Calculated results with some random noise added

crystal & symmetry & system & method & (+2/+1) level measured from the valence band maximum [eV] \\
\hline
α-Al2O3 & R-3c & Cl on O's site next to Zn on Al's site & approximate HSE06 & 0.7 \\